These calculated values have been blurred a little, so none is exact.

For S replacing P at the interface between In₀.₅Al₀.₅P and the In₀.₅Ga₀.₅P(001) substrate (0.78 × 10¹⁴ atoms per square centimeter), approximate r²SCAN gives the energy to transfer the dopant from the In₀.₅Al₀.₅P interior to the interface as about 0.0 eV.
The approximate r²SCAN value of the energy to transfer the dopant from the GaN interior to the interface for the In₀.₂₅Ga₀.₇₅N/GaN(0001) heterojunction with an interfacial Cu interstitial (0.95 × 10¹⁴ atoms per square centimeter) is -0.32 eV.
In the case of the Si₀.₅Ge₀.₅/Si(110) interface containing Li interstitials (1.19 × 10¹⁴ atoms per square centimeter) (remark: the alloy is an ordered stand-in), the segregation energy from bulk Si from approximate HSE06 is -0.1 eV.
Using approximate r²SCAN, we find that the energy to transfer the dopant from the GaN interior to the interface for S replacing N at the interface between In₀.₂₅Ga₀.₇₅N and the GaN(0001) substrate (0.95 × 10¹⁴ atoms per square centimeter) is about -0.69 eV.
Approximate HSE06 puts the segregation energy from bulk Ge for Br as an interstitial at the interface of Si0.5Ge0.5 on Ge(001) (1.55×10¹⁴ per cm²) (remark: the alloy is an ordered stand-in) at -0.1 eV.
In approximate HSE06, the segregation energy from bulk Si associated with substitutional Sn on Ge or Si sites at the Si₀.₅Ge₀.₅/Si(111) interface (1.95 × 10¹⁴ atoms per square centimeter) (remark: the alloy is an ordered stand-in) is 0.06 eV.
The predicted energy to transfer the dopant from the Si₀.₇₅Ge₀.₂₅ interior to the interface for the Si/Si₀.₇₅Ge₀.₂₅(001) heterostructure with S replacing an interfacial Ge or Si atom (1.66 × 10¹⁴ atoms per square centimeter) (remark: the alloy is an ordered stand-in), using approximate HSE06, is about 0.04 eV.
